Approximate values: calculated results with some random noise added.

Note on Ga on Ge's site next to Si on Ge's site in rutile GeO2 (P42/mnm): pair binding energy (Ga_Ge⁻ + Si_Ge⁰ -> (Ga_Ge–Si_Ge)⁻, > 0 is attractive) with approximate PBE0 is about 0.35 eV.
At the approximate HSE06 level, the pair binding energy (Hf_Si⁰ + N_O⁻ -> (Hf_Si–N_O)⁻, > 0 is attractive) for Hf on Si's site next to N on O's site in α-quartz SiO2 (P3221) is about 0.1 eV.
This section concerns the complex formed by substitutional As on the Si site and substitutional Be on the Si site (As_Si–Be_Si) in 4H-CSi, whose pair binding energy (EF at the VBM, > 0 is attractive) in approximate HSE06 is 0.3 eV.
The pair binding energy (Te_Si²⁺ + Cᵢ⁰ -> (Te_Si–Cᵢ)²⁺, > 0 is attractive) for the complex formed by Te on a lattice site and an interstitial C atom (Te_Si–Cᵢ) in c-Si, according to approximate HSE06, is 0.65 eV.
For reference, the approximate r2SCAN pair binding energy (B_N⁻ + Si_B⁺ -> (B_N–Si_B)⁰, > 0 is attractive) for B on N's site next to Si on B's site in h-BN (P63/mmc) is 1.76 eV.
The approximate HSE06 value of the pair binding energy (N_O³⁺ + Si_Hf⁺ -> (N_O–Si_Hf)⁴⁺, > 0 is attractive) for the complex formed by substitutional N on the O site and substitutional Si on the Hf site (N_O–Si_Hf) in ferroelectric orthorhombic HfO₂ (remark: N_O–Si_Hf(+4) has rearranged away from the named sites) is about 3.12 eV.
In approximate r2SCAN, the pair binding energy (Au_Si⁰ + P_Si⁺ -> (Au_Si–P_Si)⁺, > 0 is attractive) associated with the complex formed by Au on a lattice site and P on a lattice site (Au_Si–P_Si) in Si-I is 1.07 eV.
Applied to Li on Ga's site next to Zn on Ga's site in wurtzite GaN (P63mc), approximate HSE06 gives the pair binding energy (EF at the CBM, > 0 is attractive) as -0.9 eV.
Checked the approximate HSE06 pair binding energy (EF at the CBM, > 0 is attractive) for the complex formed by substitutional As on the Si site and substitutional Sb on the Si site (As_Si–Sb_Si) in zinc blende Si₀.₅Ge₀.₅ (long-range-ordered alloy) and got about 0.0 eV.
With approximate r2SCAN, the pair binding energy (N_Si⁺ + Oᵢ⁰ -> (N_Si–Oᵢ)⁺, > 0 is attractive) for the complex formed by N on a lattice site and an interstitial O atom (N_Si–Oᵢ) in Si-I is about 0.69 eV.
The entry for the complex formed by substitutional Ge on the Al site and substitutional La on the Al site (Ge_Al–La_Al) in alpha-Al₂O₃ records the approximate PBE0 pair binding energy (Ge_Al⁺ + La_Al²⁺ -> (Ge_Al–La_Al)³⁺, > 0 is attractive) as about -0.33 eV.
Within approximate HSE06, the pair binding energy (As_Si⁺ + Cᵢ⁰ -> (As_Si–Cᵢ)⁺, > 0 is attractive) for the complex formed by substitutional As on the Si site and a C interstitial (As_Si–Cᵢ) in 4H-CSi comes to -0.16 eV.
Density functional theory with approximate PBE0 puts the pair binding energy (Ge_In⁺ + Si_In⁺ -> (Ge_In–Si_In)²⁺, > 0 is attractive) for the complex formed by substitutional Ge on the In site and substitutional Si on the In site (Ge_In–Si_In) in bixbyite In₂O₃ (Ia3̄) at about 0.20 eV.
